Estimated by a model fitted to DFT

Formula, Symmetry, Case, Theory, Result
zinc-blende InP, F-43m, Ga occupying one P site next to F at an interstitial site, estimated HSE06, equilibrium binding energy at the conduction band's bottom -0.26 eV
zinc-blende GaSb, F-43m, Li substituting for Ga and substitutional Y on the Ga site on neighbouring sites, estimated HSE06, binding energy for E_F pinned at the conduction band's bottom 0.03 eV
hexagonal La2O3, -, W substituting for La beside C replacing an O atom, ML-estimated HSE06, binding energy in the neutral charge state 3.25 eV
4H-SiC, -, interstitial vanadium next to vanadium incorporated on the Si sublattice, surrogate HSE, complex binding energy (positive means attraction) for neutral pair from neutral constituents 2.12 eV
wurtzite AlN, -, nearest-neighbour pair of the Ni interstitial and C occupying one N site, estimated HSE06, pair binding energy at total charge 0 1.36 eV
monoclinic HfO2, -, interstitial Ni beside interstitial Cr, estimated HSE06, energy gain upon Cr_i(+2) + Ni_i(+2) → Cr_i–Ni_i(+4) -0.55 eV
zinc-blende GaP, -, I_P substitution next to interstitial Na, ML-HSE06, binding energy evaluated at the valence band's top -0.7 eV
"zircon, ZrSiO4", -, nearest-neighbor pair of substitutional scandium on the zirconium sublattice and a La_Zr substitution, surrogate HSE06, binding energy with pair and constituents neutral 0.43 eV
cubic BN, -, La_B-F_i pair, ML-HSE06, binding energy with pair and constituents neutral 1.72 eV
diamond cubic Si, Fd-3m, single P atom replacing Si and Be at an interstitial site on neighbouring sites, estimated HSE06, binding energy of the pair in charge state +1 0.28 eV
beta-Si3N4, P63/m, first-neighbour pair formed by one S atom in place of a host N atom and a vacant N site, ML-estimated HSE06, reaction energy gain for S_N(0) + v_N(-1) → S_N–v_N(-1) 2.03 eV
α-quartz SiO2, P3221, F in place of one O atom paired with a Be atom at an interstitial site, surrogate HSE06, binding energy (positive if they attract) (between neutral defects) 1.54 eV
baddeleyite (ZrO2), -, complex of B on the Zr site and an In_Zr substitution, estimated HSE06, stabilization energy of the pair in B_Zr(+1) + In_Zr(-1) → B_Zr–In_Zr(0) 1.14 eV
α-Al2O3, R-3c, Be_Al substitutional defect and the Cl-on-O substitution on neighbouring sites, surrogate HSE06, pair binding energy for a Fermi level at the conduction band's bottom 0.9 eV
rutile SnO2, -, P on O's site next to interstitial Co, ML-estimated HSE06, reaction energy gain for P_O(-1) + Co_i(+1) → P_O–Co_i(0) 0.9 eV
2H-MoS2, P63/mmc, niobium replacing a molybdenum atom beside a magnesium atom occupying a molybdenum site, estimated HSE06, fixed-charge binding energy (q = -2) -0.28 eV
bixbyite In2O3, -, complex of the As-on-O substitution and Ca substituting for In at nearest-neighbour separation, ML-estimated HSE06, binding energy of the -1 complex 0.16 eV
rutile GeO2, P42/mnm, complex of Cu on the Ge site and substitutional Se on the O sublattice, surrogate HSE06, association energy for Cu_Ge(0) + Se_O(+1) → Cu_Ge–Se_O(+1) 3.31 eV
diamond-cubic Ge, -, complex of P at a Ge site and Te replacing a Ge atom, ML-HSE06, binding energy (positive if they attract) (Fermi level at mid-gap) -0.41 eV
rhombohedral LaAlO3, -, In at a site normally held by La as a nearest neighbour of Hf at a site normally held by Al, ML-HSE06, energy released by the reaction Hf_Al(+1) + In_La(0) → Hf_Al–In_La(+1) 0.22 eV
beta-Ga2O3, -, P_O-Sn_Ga complex, ML-HSE06, binding energy in the neutral charge state 2.25 eV
zinc-blende GaAs, -, Br on As's site next to W on Ga's site, ML-estimated HSE06, binding energy (positive if they attract) (Br_As(0) + W_Ga(-1) → Br_As–W_Ga(-1)) 0.94 eV
wurtzite ZnO, P63mc, complex of Al at a Zn site and Te substituting for O, ML-predicted HSE06, complex binding energy with E_F at mid-gap -0.04 eV
cubic BAs, -, substitutional C on the As sublattice next to Zr on the B site, ML-HSE06, binding energy with pair and constituents neutral 3.03 eV